At the ML-r²SCAN shifted to the HSE06 gap level, Ca1 F1 O3 V1 (C2/m) shows a direct absorption coefficient at 589 nm of 0 per μm. At the ML-r²SCAN shifted to the HSE06 gap level, K6 Na1 Pd3 S8 Y1 (P-1) shows a direct absorption coefficient at 589 nm of 0 per μm. According to ML-r²SCAN shifted to the HSE06 gap, O7 Pd2 Sc2 (Fd-3m) has a direct absorption coefficient at 589 nm of 0 per μm. At the ML-r²SCAN shifted to the HSE06 gap level, O6 Sc2 Ti1 Zn1 (R3) shows a direct absorption coefficient at 589 nm of 0 per μm.